All values below are estimates from a machine-learned model of what the named method would give, not calculations or measurements. Some random noise has been added.

With exchange and correlation described by estimated HSE06, the trapping energy (energy released when the neutral cluster binds one more neutral interstitial) for the B2V cluster in diamond cubic Si (Fd-3m) after capturing the carbon interstitial is 4.74 eV.
Our estimated r2SCAN+rVV10 estimate of the impurity-modified work of separation for the Ti(0001)/fluorite-structured CaF₂(111) interface after the addition of nitrogen at a dose of 1.3e15 cm^-2 (remark: this method failed a lab check: a work of adhesion's change between two substrates) is about 0.5 J/m².
For the B_Si substitutional defect at the interface that Si(001) forms with Ta₂Ni (relaxed from COD 1524530) (remark: an idealized interface), the estimated r2SCAN solute segregation energy (energy with the dopant at its preferred interface site less that with it in the semiconductor) is -1.2 eV.
We report the estimated HSE06 E_bind (neutral pair from neutral constituents, positive if bound) for N_{i}–Al_{Si} in zinc-blende Si0.5Ge0.5 (an ordered alloy) as 0.9 eV.
Entry for a layer of Pt(111) on a substrate of B-terminated rhenium diboride-structured ReB₂(0001) with fluorine at a dose of 7.9e14 cm^-2 sandwiched between them (remark: this method has passed no lab check, and failed one on pairs that react): estimated r2SCAN+rVV10 work of separation after relaxation = 1.0 J/m².
Estimated HSE06 puts the complex binding energy (energy released on pairing) for neutral defects for Cl_O–Bi_O in theta-aluminum(III) oxide at 1.7 eV.
For Ag(111) bonded to rutile-structured SnO₂(100) with 7.9 atoms of oxygen per square nanometre in between (remark: this method failed a lab check: a work of adhesion's change between two substrates), the estimated r2SCAN+rVV10 relaxed work of separation (cost per unit area of detaching the film, with the impurity on the more favourable face) is 1.0 J/m².
In the case of a layer of Ba(110) on a substrate of N-terminated antiperovskite-structured Ti₃AlN(001) with 13.4 atoms of manganese per square nanometre sandwiched between them (remark: this method has passed no lab check, and failed one on pairs that react), the relaxed separation energy per unit area from estimated r2SCAN+rVV10 is 2.3 J/m².
Applied to the interface between Ag(111) and TiSi₂(001) (C49 type) containing 9.8e14 boron atoms per square centimetre (remark: this method has passed no lab check, and failed one on pairs that react), estimated r2SCAN+rVV10 gives the separation energy per unit area (after relaxation, impurity kept on the side that minimizes the energy) as 1.9 J/m².
Question: For beryllium on the Si sublattice at an interface site in the V/Si(110) stack (remark: an idealized interface), what is the segregation energy (dopant energy at the best interface site minus that inside the semiconductor) in estimated r2SCAN? Answer: about -2.1 eV.
Checked the estimated HSE06 binding energy of the complex (> 0 is attractive) for neutral defects for a titanium–platinum defect pair (Ti<sub>i</sub>–Pt<sub>i</sub>) in α-Ge and got about 1.5 eV.
